Surrogate-model predictions

Formula	Method	Remark	Work of interfacial separation [J/m2]
Imm2 Cu2GeTe3(010) with a P6_3/mmc Mg(10-10) overlayer	ML-predicted r²SCAN+rVV10	-	0.9
Pm-3m Na3OCl(110) with a F-43m AlP(110) overlayer	ML-predicted r²SCAN+rVV10	-	0.88
P4_2/mnm NiF2(100) with a Cmcm YSi(111) overlayer	ML-predicted r²SCAN+rVV10	this method failed a lab check: work of separation	1.03
Fd-3m ZnCr2O4(100) on P-4m2 AlInP2(001) [zincblende (100)]	ML-predicted r²SCAN+rVV10	-	2.19
P-3m1 Ta2C(10-10) with a Cmcm ScGe2(001) overlayer	ML-predicted r²SCAN+rVV10	-	3.99
P4/mbm V3B2(100) on P63/mmc Sm(0001)	ML-predicted r²SCAN+rVV10	-	3.45
P2_12_12_1 BeO2H2(011) with a P4_2/mnm FeF2(101) overlayer	ML-predicted r²SCAN+rVV10	-	0.92
Cmcm Sr3Sn2O7(100) with a Pm-3m ScPt(110) overlayer	ML-predicted r²SCAN+rVV10	this method failed a lab check: work of separation	1.25
Pmmm KAuO2(001) with a R-3m BaTiF6(11-20) overlayer	ML-predicted r²SCAN+rVV10	-	0.31
P6_3/mmc TaS2(0001) with a P-62m TaN(11-20) overlayer	ML-predicted r²SCAN+rVV10	-	0.45
P6_3/mmc Ru(0001) with a P-6m2 WC(10-10) overlayer	ML-predicted r²SCAN+rVV10	-	5.42
Ibam SiS2(100) with a P6_322 Ni3N(10-11) overlayer	ML-predicted r²SCAN+rVV10	this method failed a lab check: work of separation	1.32